ML-r²SCAN gives Y2Mn2Co15 (Cm) an ε″ (interband, 1.25 eV) of 35.0.
ML-r²SCAN gives GaPt3La2Ge4 (P-4m2) an ε″ (interband, 1.25 eV) of 20.1.
ML-r²SCAN predicts that Ta2Y7B (P63mc) has an ε″ (interband, 1.25 eV) of 28.3.
ML-r²SCAN predicts that Ta3TiN6 (Cm) has an ε″ (interband, 1.25 eV) of 5.56.